Surrogate-model predictions

* Si3N4, Se(i) [-2], β-phase: ML-predicted r2SCAN migration barrier 0.14 eV